Task: estimate the ML-r²SCAN result for hexagonal ordered LaTa1.5Nb1.5O9 (space group P-6).
Answer: effective mass of electrons 3.6 m0

Q: What does ML-r²SCAN give for monoclinic Pb2MgUO6 (space group P2_1/c)?
A: The effective mass of electrons is 23.6 m0.

Q: What does ML-r²SCAN give for orthorhombic CdRe2O8 (space group Pmmn)?
A: The effective mass of electrons is 4.0 m0.

Task: estimate the ML-r²SCAN result for GdAl23Si6O48 (space group P-1).
Answer: effective mass of electrons 21.5 m0

Task: estimate the ML-r2SCAN+U result for rhombohedral KEr2SbO5 (space group R3m).
Answer: effective mass of electrons 1.02 m0

Task: estimate the ML-r2SCAN+U result for tetragonal AcPaMo2O8 (space group I-4).
Answer: effective mass of electrons 6.8 m0

Q: What does ML-r2SCAN, without spin-orbit coupling, over all directions give for triclinic KW2SbO8 (space group P1)?
A: The effective mass of electrons is 4.0 m0.

Q: What does ML-r²SCAN give for orthorhombic Na2O2 (space group Pbca)?
A: The effective mass of electrons is 0.80 m0.